Surrogate-model predictions

Q: What does estimated r2SCAN+rVV10 give for the fcc Pt(111)/α-Cr2O3(10-11) interface (remark: this method failed a lab check: work of separation)?
A: The W_sep is 1.82 J m-2.

Q: What does estimated r2SCAN+rVV10 give for Ca(001) in contact with polar orthorhombic hafnia-structured HfO2(110) (remark: this method failed a lab check: a work of adhesion's change between two substrates)?
A: The W_sep is 1.55 J m-2.

Task: estimate the estimated r2SCAN+rVV10 result for the tetragonal MoSi2(001)/trirutile MgTa2O6(100) interface (remark: this method failed a lab check: work of separation).
Answer: W_sep 1.38 J m-2

Task: estimate the estimated r2SCAN+rVV10 result for Fm-3m Pd(100) on P3121 BaZnO2(01-12) (remark: this method failed a lab check: work of separation).
Answer: W_sep 1.5 J m-2

Task: estimate the estimated r2SCAN+rVV10 result for the tetragonal TaO2(110)/D03 LaMg3(111) interface.
Answer: W_sep 2.08 J m-2

Q: What does estimated r2SCAN+rVV10 give for the cubic FeNi3(110)/α-Cr2O3(01-12) interface (remark: this method failed a lab check: work of separation)?
A: The W_sep is 1.98 J m-2.

Task: estimate the estimated r2SCAN+rVV10 result for Pm-3m LiTl(110) on Pm-3m RuAl(110).
Answer: W_sep 2.42 J m-2

Q: What does estimated r2SCAN+rVV10 give for P4/nmm BiOCl(001) on I-4 Cu2ZnSnS4(001)?
A: The W_sep is 0.48 J m-2.